Note: every value here is a machine-learned estimate of the named method's result; none was calculated or measured. Some random noise has been added.

According to ML-predicted r²SCAN, the segregation energy (dopant energy at the best interface site minus that inside the semiconductor) for one Mg atom in place of a host Ge atom placed at the Re-on-Ge (001) interface (remark: an idealized interface) equals about -2.3 eV.
For the In_Si substitutional defect located at the Si (001)/a-Y0.8Sr0.2O1.4 boundary (remark: an idealized interface; a learned potential made the glass), the dopant segregation energy (best interface site relative to the semiconductor interior, negative if the interface is preferred) at the ML-predicted r²SCAN level of theory is about -0.3 eV.
For reference, the ML-predicted r²SCAN segregation energy (best interface site versus semiconductor bulk, negative values favour pile-up) for As on a host lattice site at the interface of Os on Si (111) (remark: an idealized interface) is -0.85 eV.
The table lists the ML-predicted r²SCAN energy of segregation (dopant at the optimal interface site minus dopant in the semiconductor) for Zn on a host lattice site where PtGe (MnP type) meets Si (001) (remark: an idealized interface) as -1.5 eV.
For In at a site normally held by Si at the interface between Na and SiGe (110) (remark: an idealized interface), the dopant segregation energy expected from ML-predicted r²SCAN is -0.7 eV.
The ML-predicted r²SCAN result for the interfacial dopant segregation energy of Sb on Si (111) with Zr at an interstitial site at the interface (remark: an idealized interface) is about -2.14 eV.
For interstitial Au at an interface site in the Yb (fcc)/Si (001) stack (remark: an idealized interface), the ML-predicted r²SCAN segregation energy (minimum dopant energy over interface sites minus its energy within the semiconductor) is about -4.4 eV.
Result for the Fe interstitial at the interface of Si3Ge (001) with an overlayer of a-Y2Zr2O7 (remark: an idealized interface; a learned potential made the glass), ML-predicted r²SCAN level, segregation energy (dopant energy at the best interface site minus that inside the semiconductor): -0.17 eV.
When an interface between Cu2As and Si (001) containing interstitial Nb (remark: an idealized interface) is treated with ML-predicted r²SCAN, the bulk-to-interface transfer energy (dopant energy at the best interface site minus that in the semiconductor) is -1.7 eV.
Within ML-predicted r²SCAN, the interfacial segregation energy for the Se_Si substitutional defect at the junction of Cr3Si (A15) and SiGe (001) (remark: an idealized interface) comes to -1.84 eV.
In the case of C on a host lattice site at the Ta5B6/Si (110) interface (remark: an idealized interface), the interfacial dopant segregation energy from ML-predicted r²SCAN is -0.5 eV.
Note on one vanadium atom in an interstitial position at the Si (110) face beneath a layer of PdGa (remark: an idealized interface): interface segregation energy (lowest-energy interface site minus semiconductor bulk site) with ML-predicted r²SCAN is -1.7 eV.
What does ML-predicted r²SCAN give for the segregation energy (energy change on moving the dopant from inside the semiconductor to its most stable interface site) of Mg substituting for Ge at the buried interface of WSi2 (MoSi2 type)-covered Ge (001) (remark: an idealized interface)? -2.1 eV.
Entry for the Pt_i defect located at the Si (111)/PdCu3 (relaxed from COD 5910109) boundary (remark: an idealized interface): ML-predicted r²SCAN minimum segregation energy (interface minus semiconductor interior, at the most favourable site) = -2.5 eV.
Here the segregation energy (best interface site versus semiconductor bulk, negative values favour pile-up) for a single Se atom replacing Si located at the Si (001)/Y3Au2 boundary (remark: an idealized interface) is given by ML-predicted r²SCAN as about -3.2 eV.
Note that the ML-predicted r²SCAN dopant segregation energy (best interface site relative to the semiconductor interior, negative if the interface is preferred) for one vanadium atom in an interstitial position in the interfacial region of Bi (arsenic type)/SiGe (001) (remark: an idealized interface) is about -0.8 eV.
Result for a substitutional P atom at an interface site in the Lu/SiGe (001) stack (remark: an idealized interface), ML-predicted r²SCAN level, interfacial dopant segregation energy: -2.0 eV.
